Values estimated by a neural network for possibly hypothetical materials:

ML-r²SCAN+rVV10 gives Y6SbTe3Se2 [C2/m, monoclinic] (remark: without LO-TO splitting) a top zone-centre optical mode of 205 1/cm.